{"formula": "a-Ge26Sb15Se59", "xc": "ML-r2SCAN with HSE06's shift", "remark": "a learned potential made the glass; this method failed a lab check", "estimated Tauc band gap [eV]": 1.35}
{"formula": "a-LuOxNy (N/(N+O) = 0.5)", "xc": "ML-r2SCAN with HSE06's shift", "remark": "a learned potential made the glass; this method failed a lab check", "estimated Tauc band gap [eV]": 2.99}
{"formula": "a-P31Se34Ta35", "xc": "ML-r2SCAN with HSE06's shift", "remark": "a learned potential made the glass; this method failed a lab check", "estimated Tauc band gap [eV]": 2.02}
{"formula": "a-Si0.59Al0.29La0.12O1.795", "xc": "ML-r2SCAN with HSE06's shift", "remark": "a learned potential made the glass; this method failed a lab check", "estimated Tauc band gap [eV]": 6.65}
{"formula": "a-Ga12Ge88", "xc": "ML-r2SCAN with HSE06's shift", "remark": "a learned potential made the glass; this method failed a lab check", "estimated Tauc band gap [eV]": 0.54}
{"formula": "a-Ga32Sb10Ta24Te34", "xc": "ML-r2SCAN with HSE06's shift", "remark": "a learned potential made the glass; this method failed a lab check", "estimated Tauc band gap [eV]": 1.32}
{"formula": "a-Al0.43Ga0.38Mg0.19O1.405", "xc": "ML-r2SCAN with HSE06's shift", "remark": "a learned potential made the glass; this method failed a lab check", "estimated Tauc band gap [eV]": 4.11}
{"formula": "amorphous Al32Hf31La21Y16 oxide", "xc": "ML-r2SCAN with HSE06's shift", "remark": "a learned potential made the glass; this method failed a lab check", "estimated Tauc band gap [eV]": 5.69}
{"formula": "a-Bi0.61Y0.39O1.5", "xc": "ML-r2SCAN with HSE06's shift", "remark": "a learned potential made the glass; this method failed a lab check", "estimated Tauc band gap [eV]": 3.23}
{"formula": "amorphous Si61Mg18B12Al9 oxynitride with 43% N", "xc": "ML-r2SCAN with HSE06's shift", "remark": "a learned potential made the glass; this method failed a lab check", "estimated Tauc band gap [eV]": 5.21}
{"formula": "a-Ge43Se31Te26", "xc": "ML-r2SCAN with HSE06's shift", "remark": "a learned potential made the glass; this method failed a lab check", "estimated Tauc band gap [eV]": 0.68}
{"formula": "amorphous Mo39Ta38Ge23 oxide", "xc": "ML-r2SCAN with HSE06's shift", "remark": "a learned potential made the glass; this method failed a lab check", "estimated Tauc band gap [eV]": 4.15}
{"formula": "a-Nb0.61Ti0.22P0.11Si0.06O2.36", "xc": "ML-r2SCAN with HSE06's shift", "remark": "a learned potential made the glass; this method failed a lab check", "estimated Tauc band gap [eV]": 4.18}
{"formula": "a-Te0.55Zr0.45O2", "xc": "ML-r2SCAN with HSE06's shift", "remark": "a learned potential made the glass; this method failed a lab check", "estimated Tauc band gap [eV]": 3.83}
{"formula": "a-In19Sb81", "xc": "ML-r2SCAN with HSE06's shift", "remark": "a learned potential made the glass; this method failed a lab check", "estimated Tauc band gap [eV]": 0.28}
{"formula": "a-Ta0.53Ba0.24Hf0.23O2.025", "xc": "ML-r2SCAN with HSE06's shift", "remark": "a learned potential made the glass; this method failed a lab check", "estimated Tauc band gap [eV]": 5.01}